Machine-learning estimates, not calculations

* TiGa3(001) on top of Pd3S(110): surrogate r²SCAN+rVV10 work of separation W_sep 3.14 J m⁻²
* Zr3AlN(001) on top of Ti3AlN(110): surrogate r²SCAN+rVV10 work of separation W_sep 3.71 J m⁻²
* Mg2Sn(110) on top of InOF(100): surrogate r²SCAN+rVV10 work of separation W_sep 2.09 J m⁻²
* LiPd(0001) on top of Al4C3(0001): surrogate r²SCAN+rVV10 (remark: this method failed a lab check: work of separation) work of separation W_sep 1.63 J m⁻²
* Pm-3m Rb3AuO(100) on P4/nmm SnO(001): surrogate r²SCAN+rVV10 work of separation W_sep 0.51 J m⁻²
* Mg(0001) on top of Ti3SiC2(0001): surrogate r²SCAN+rVV10 work of separation W_sep 2.99 J m⁻²
* YTaO4(001) on top of RbI(100): surrogate r²SCAN+rVV10 work of separation W_sep 0.62 J m⁻²
* Sr3SnO(100) on top of TbHg(110): surrogate r²SCAN+rVV10 work of separation W_sep 1.45 J m⁻²
* Zr(0001) in contact with N-terminated ε-Fe2N-structured Ta2N(11−21): surrogate r²SCAN+rVV10 (remark: this method has passed no lab check, and failed one on pairs that react) work of separation W_sep 4.31 J m⁻²
* BAs(111)A on top of SrIn2O4(100): surrogate r²SCAN+rVV10 work of separation W_sep 3.03 J m⁻²
* RuAl(110) on In2O3(0001) (corundum structure): surrogate r²SCAN+rVV10 (remark: this method failed a lab check: a work of adhesion's change between two substrates) work of separation W_sep 1.69 J m⁻²
* RuO2(110) on top of bcc W(100): surrogate r²SCAN+rVV10 work of separation W_sep 5.31 J m⁻²